{"compound": "K2CeSi3O9", "space_group": "P6_3/m", "method": "ML-r2SCAN meta-GGA", "orientation-averaged linear expansion coefficient α(300 K) [ppm/K]": 7.8}